Output of a DFT surrogate for known or invented materials

crystal; space group; theory; ω_p [eV]
tetragonal La2Mg8RuPt2Rh2; No. 139; ML-r²SCAN; 3.4
monoclinic Bi4Ir; No. 12; ML-r²SCAN; 3.3
PuY6S8; Fm-3m; ML-r2SCAN+rVV10; 2.9
tetragonal TaPd2Zn; No. 123; ML-r²SCAN; 5.8
rhombohedral La4AsTe3; No. 166; ML-r2SCAN+rVV10; 3.6
rhombohedral Ca2CuSnGeAs; No. 160; ML-r²SCAN; 1.4
orthorhombic Y2Ni4Ga3; No. 64; ML-r²SCAN; 3.2
tetragonal SrIrAuGa2; No. 129; ML-r²SCAN; 4.5